{"compound": "SrMg7Cu5Ag15Pd9", "space_group": "C2, no. 5", "method": "ML-r2SCAN", "bulk modulus B0 [GPa]": 103}
{"compound": "junction between ZnS and ZnxMg1−xS (x = 0.5625) grown on Ge(110)", "method": "ML-HSE06 + spin-orbit coupling", "remark": "this method failed a lab check", "conduction-band edge of Zn0.5625Mg0.4375S above that of ZnS [eV]": 0.3}
{"compound": "Imma BaPbO3(121) on P63/mmc Os(0001)", "method": "ML-r2SCAN+rVV10", "remark": "this method failed a lab check", "ideal work of separation [J m-2]": 3.3}
{"compound": "AgC3B2H6Se", "space_group": "P-1", "system": "H vacancy", "method": "ML-r2SCAN+rVV10 with HSE06 band edges", "remark": "further charges may be stable", "(1+/0) donor level above the valence band [eV]": 0.9}
{"compound": "Hf3Zr9V9Sn8Mo3Ru32", "space_group": "Fmm2, no. 42", "method": "ML-r2SCAN+rVV10", "predicted band-gap energy [eV]": 0.0}
{"compound": "RhH2Po2", "space_group": "C2/m", "method": "ML-HSE06", "predicted band-gap energy [eV]": 0.0}
{"compound": "BaMg2Sn", "space_group": "P4/nmm, no. 129", "method": "ML-r2SCAN", "bulk modulus B0 [GPa]": 32}
{"compound": "La3TiO2N3", "space_group": "Fmm2, no. 42", "method": "ML-r2SCAN", "static relative permittivity": 64}